Machine-learning estimates, not calculations

[estimated r2SCAN+rVV10] C2/m Nb2Se(001) on I4/mcm KN3(112) (remark: this method failed a lab check: work of separation): ideal work of separation = 0.6 J/m^2
[estimated r2SCAN+rVV10] tetragonal hafnium dihydride (112)/hexagonal magnesium(10-11): ideal work of separation = 1.74 J/m^2